SrInIO6(10-12) slab (P-31c, #163) by ML-r²SCAN → ionization energy 6.56 eV
HfSnO3(001) slab (I4/m, #87) by ML-r²SCAN → ionization energy 5.40 eV